Compound & Space group & Case & Theory & Remark & Result \\
\hline
MgRhSn2 & P21/c & (010) surface & ML-r2SCAN meta-GGA & - & surface energy 0.83 J/m2 \\
monolayer MoSe$_2$/Ag(100) interface & - & - & ML-r2SCAN+rVV10 with HSE06 band edges & this method failed a lab check & electron barrier 0.53 eV \\
Ba$_2$HfPtO$_6$ & P-3m1 & - & ML-r2SCAN meta-GGA & - & hole mass 3.05 m_e \\
Sr$_2$GaGeN & P2$_1$/m & substitutional Tm impurity at the Sr site & ML-HSE06 hybrid DFT & further charges may be stable; 4f levels left out & transition level above valence band (+1/0) 0.46 eV \\
Be3Al2C3 & Cm & at 300 K & ML-r2SCAN meta-GGA & - & isotopically pure lattice thermal conductivity 24.7 W/(m K) \\
Ba$_6$Sr$_2$Ag & P2$_1$/m & - & ML-r2SCAN meta-GGA & - & energy of formation -0.04 eV/atom \\
Y9Ho6Al3Co2O30 & P1 & (001) surface & ML-r2SCAN meta-GGA & - & surface energy 1.50 J/m2 \\
amorphous SiO2/HfO2 with an oxide layer of 75% Ca and 25% Sc & - & - & ML-r2SCAN meta-GGA & a learned potential made the glass; this method failed a lab check; the HfO2 is largely crystalline & threshold shift -0.694 V \\